Output of a DFT surrogate for real and hypothetical materials (not first-principles results).

BaCu2GeSe4 (P3121), Cr on Cu's site, in the growth that favours it most
functional: ML-r2SCAN+rVV10 with HSE06 band edges
remark: further charges may be stable
midgap formation energy: 1.44 eV

LaB2C (Pmma), lanthanum vacancy (Vac_La) diffusion, path: the easiest
functional: ML-r2SCAN on a learned potential's paths
Em: 2.10 eV